# Learned estimates of DFT results (not first-principles results)

When amorphous As28Se50Te19Sn3 is calculated with ML-r2SCAN meta-GGA (remark: a learned potential made the glass), the static dielectric constant is 15.2. We ran ML-r2SCAN meta-GGA on a-HfLaOxNy (Hf:La = 61:39, O:N = 58:42) (remark: a learned potential made the glass) and found that its static dielectric constant is 24.6. When amorphous Si75Ba9B9La7 oxynitride with 49% N is calculated with ML-r2SCAN meta-GGA (remark: a learned potential made the glass), the static dielectric constant is 8.5. We ran ML-r2SCAN meta-GGA on a-Bi0.49Nb0.46Ge0.05O1.985 (remark: a learned potential made the glass) and found that its static dielectric constant is 27.0. When a-Zn0.57In0.22W0.21O1.53 is calculated with ML-r2SCAN meta-GGA (remark: a learned potential made the glass), the static dielectric constant is 14.9. We ran ML-r2SCAN meta-GGA on a-YZrHfBOxNy (Y:Zr:Hf:B = 37:26:24:13, O:N = 91:9) (remark: a learned potential made the glass) and found that its static dielectric constant is 19.4. When a-SiLaYOxNy (Si:La:Y = 52:36:12, O:N = 62:38) is calculated with ML-r2SCAN meta-GGA (remark: a learned potential made the glass), the static dielectric constant is 16.2. We ran ML-r2SCAN meta-GGA on amorphous Hf65Zr23Al12 oxide (remark: a learned potential made the glass) and found that its static dielectric constant is 19.2.